Surrogate-model predictions

Task: estimate the ML-r2SCAN+rVV10 result for YH2 (111) deposited on OsSb2 (110) (remark: this method failed a lab check: work of separation).
Answer: W_sep 1.45 J/m2

Q: What does ML-r2SCAN+rVV10 give for FeGa3 (001) deposited on CaTe (100)?
A: The W_sep is 0.64 J/m2.

Task: estimate the ML-r2SCAN+rVV10 result for Fm-3m Au(111) on Pm-3m Sc3InN(110).
Answer: W_sep 2.84 J/m2

Q: What does ML-r2SCAN+rVV10 give for Fm-3m MgS(100) on Fm-3m Cs2TeBr6(100)?
A: The W_sep is 0.15 J/m2.

Q: What does ML-r2SCAN+rVV10 give for GaAs (110) deposited on Mg2Ge (110)?
A: The W_sep is 1 J/m2.

Q: What does ML-r2SCAN+rVV10 give for Pm-3m HoRh(110) on P42/mnm V8N(100)?
A: The W_sep is 3.84 J/m2.

Task: estimate the ML-r2SCAN+rVV10 result for LaCd (110) deposited on hexagonal NbN (10-10).
Answer: W_sep 2.46 J/m2

Q: What does ML-r2SCAN+rVV10 give for tetragonal MoO2 (101) deposited on HoHg (110)?
A: The W_sep is 2.97 J/m2.

Q: What does ML-r2SCAN+rVV10 give for IrGe4 (10-11) deposited on MgF2 (100) (remark: this method failed a lab check: work of separation)?
A: The W_sep is 0.32 J/m2.

Q: What does ML-r2SCAN+rVV10 give for R-3m B6O(01-12) on P21/c Bi2O3(010)?
A: The W_sep is 1.21 J/m2.

Task: estimate the ML-r2SCAN+rVV10 result for Nb2GaC (0001) deposited on LaRh2 (111).
Answer: W_sep 3.38 J/m2

Task: estimate the ML-r2SCAN+rVV10 result for IrO2 (100) deposited on K (100).
Answer: W_sep 2.45 J/m2

Q: What does ML-r2SCAN+rVV10 give for Pa-3 PdAs2(110) on I-42d AgGaS2(101) (remark: this method failed a lab check: work of separation)?
A: The W_sep is 0.91 J/m2.

Q: What does ML-r2SCAN+rVV10 give for δ-NbN (100) deposited on Hf (0001)?
A: The W_sep is 3.8 J/m2.

Q: What does ML-r2SCAN+rVV10 give for TmTl (111) deposited on MoB2 (10-14)?
A: The W_sep is 2.57 J/m2.

Task: estimate the ML-r2SCAN+rVV10 result for Ta2C (0001) deposited on CuMnAs (100).
Answer: W_sep 3.75 J/m2

Task: estimate the ML-r2SCAN+rVV10 result for Cu3Au (111) in contact with In2O3 (01−12) (corundum structure) (remark: this method failed a lab check: a work of adhesion's change between two substrates).
Answer: W_sep 1.58 J/m2

Q: What does ML-r2SCAN+rVV10 give for cubic TaN (100) deposited on Y2Ti2O7 (100) (remark: this method failed a lab check: work of separation)?
A: The W_sep is 1.72 J/m2.

Task: estimate the ML-r2SCAN+rVV10 result for Pm-3n W(110) on P-62m TaN(10-10).
Answer: W_sep 4.91 J/m2

Q: What does ML-r2SCAN+rVV10 give for Ir3Si4 (100) deposited on Ti3AlN (100)?
A: The W_sep is 3.4 J/m2.

Q: What does ML-r2SCAN+rVV10 give for MgPd (100) deposited on Sb2Te3 (0001) (remark: this method failed a lab check: work of separation)?
A: The W_sep is 1.33 J/m2.

Q: What does ML-r2SCAN+rVV10 give for Im-3m Ta(100) on P213 RuGe(100) (remark: this method failed a lab check: work of separation)?
A: The W_sep is 4.75 J/m2.

Q: What does ML-r2SCAN+rVV10 give for YPd3 (111) deposited on BaAg5 (0001)?
A: The W_sep is 2.5 J/m2.

Task: estimate the ML-r2SCAN+rVV10 result for SrSn (010) deposited on ZnSnP2 (101) (remark: this method failed a lab check: work of separation).
Answer: W_sep 0.92 J/m2

Task: estimate the ML-r2SCAN+rVV10 result for Zr2InN (0001) deposited on CuAlTe2 (103) (remark: this method failed a lab check: work of separation).
Answer: W_sep 2.37 J/m2

Task: estimate the ML-r2SCAN+rVV10 result for P-3m1 MgI2(0001) on R-3c LaAlO3(0001).
Answer: W_sep 0.27 J/m2

Q: What does ML-r2SCAN+rVV10 give for Mo5Si3 (110) deposited on LiTl (110)?
A: The W_sep is 2.14 J/m2.

Task: estimate the ML-r2SCAN+rVV10 result for LuS (100) deposited on RbI (100) (remark: this method failed a lab check: work of separation).
Answer: W_sep 0.34 J/m2

Q: What does ML-r2SCAN+rVV10 give for Ti8C5 (01-12) deposited on SnF3 (100) (remark: this method failed a lab check: work of separation)?
A: The W_sep is 3.12 J/m2.

Q: What does ML-r2SCAN+rVV10 give for CaS (100) deposited on InP (100)?
A: The W_sep is 0.89 J/m2.

Task: estimate the ML-r2SCAN+rVV10 result for Sm (0001) deposited on Sb2Te2Se (0001) (remark: this method failed a lab check: work of separation).
Answer: W_sep 1.68 J/m2

Task: estimate the ML-r2SCAN+rVV10 result for TaSb2 (10-1) deposited on Li (110).
Answer: W_sep 1.85 J/m2